Estimated by a model fitted to DFT

With ML-hybrid DFT (HSE06), we obtain for the Ni_i-Ba_Mo associate in molybdenite (molybdenum disulfide) (space group P63/mmc, No. 194) an E_bind (Fermi level in the middle of the gap, isolated defects minus complex) of 1.01 eV.
Calculations on the Ti_B-S_N associate in hexagonal boron nitride with surrogate hybrid DFT (HSE06) yield an E_bind (S_N^+ + Ti_B^0 → (S_N-Ti_B)^+, isolated defects minus complex) of 0.69 eV.
With surrogate hybrid DFT (HSE06), we obtain for the Sn_Hf-N_O associate in m-hafnium oxide an E_bind (N_O^2+ + Sn_Hf^0 → (N_O-Sn_Hf)^2+, isolated defects minus complex) of 0.39 eV.
Calculations on the Vac_Ge-K_Ge associate in germanium (Ge) with ML-predicted hybrid DFT (HSE06) yield an E_bind (K_Ge^- + Vac_Ge^2- → (K_Ge-Vac_Ge)^3-, isolated defects minus complex) of 2.99 eV.
With ML-hybrid DFT (HSE06), we obtain for a vacancy of Ga next to interstitial Na in zinc-blende GaAs (space group F-43m) an E_bind (neutral defects, isolated defects minus complex) of 1.72 eV.
Calculations on the Vac_C-P_C associate in 4H-silicon carbide with ML-estimated hybrid DFT (HSE06) yield an E_bind (P_C^+ + Vac_C^- → (P_C-Vac_C)^0, isolated defects minus complex) of 1.39 eV.
Calculations on the Sr_Al-B_Al associate in aluminum nitride (AlN) with estimated hybrid DFT (HSE06) yield an E_bind (B_Al^+ + Sr_Al^+ → (B_Al-Sr_Al)^2+, isolated defects minus complex) of 0.69 eV.
Calculations on Mn on Ga's site next to interstitial Na in wurtzite GaN (space group P63mc) with surrogate hybrid DFT (HSE06) yield an E_bind (Mn_Ga^0 + Na_i^+ → (Mn_Ga-Na_i)^+, isolated defects minus complex) of 0.21 eV.